Estimates, from a fitted model

Columns: ML-estimated electronic permittivity; ML-estimated linear coefficient of thermal expansion [ppm/°C]
barium copper iron oxide (Ba2Cu2Fe12O22) is 5.5, 9.5
BiDyO3 (Pnma) is 5.2, 10.5
Fe2Ir3O8 is 7.9, 6.0
Co2 Cs2 O12 S3 is 2.6, 17.1
Fe4 P12 Tm1 is 20, 8.6
RbMnS4 is 4.5, 24.1
HgRh2S4 is 11, 7.4
Ag1 Fe1 O6 Ru2 (R-3) is 10, 7.6
dysprosium vanadium sulfide (DyVS4) is 7.2, 10.1
aluminum gallium nitride (AlGa2N3) (P63mc) is 4.7, 4.0
zinc oxide (Zn3O4) is 3.9, 8.6
nickel cobalt oxide (Ni0.94Co0.08O2) is 9, 9.5